Within ML-HSE06 on a learned potential's paths, vacancy-mediated Y self-diffusion in YGdSr3Ge3O12 in P-1, No. 2 (ion charge: 2, path: the easiest) is found to have a migration barrier of 2.5 eV.
Vacancy-mediated Ba self-diffusion in SnAu2BaSe4 in P-42_1c, No. 114 (ion charge: 1, path: the easiest) was studied in ML-HSE06 on a learned potential's paths, where its migration barrier equals 1.4 eV.
Within ML-r²SCAN on a learned potential's paths, vacancy-mediated Bi self-diffusion in Pd5C3Bi in P-3m1, No. 164 (path: the easiest) is found to have a migration barrier of 1.1 eV.
Al hopping between interstitial positions in ordered In0.5Al0.5Sb in R3m, No. 160 (ion charge: 3, path: the easiest) was studied in ML-r²SCAN+rVV10 on a learned potential's paths, where its migration barrier equals 0.8 eV.
Within ML-HSE06 on a learned potential's paths, C hopping between interstitial positions in C11H6ClMnO4S in P-1, No. 2 (ion charge: 1, path: the easiest) is found to have a migration barrier of 0.9 eV.
Vacancy-mediated Sr self-diffusion in FeMnSr3O6 in Cmcm, No. 63 (ion charge: 2, path: the easiest) was studied in ML-r²SCAN+U on a learned potential's paths, where its migration barrier equals 1.6 eV.
Within ML-r²SCAN on a learned potential's paths, Si migration by the vacancy mechanism in Hf3SiB6Os in P21/c (path: the easiest) is found to have a migration barrier of 2.4 eV.
Within ML-r²SCAN on a learned potential's paths, O migration by the vacancy mechanism in La3YZn4O10 in R-3m (path: the easiest) is found to have a migration barrier of 0.7 eV.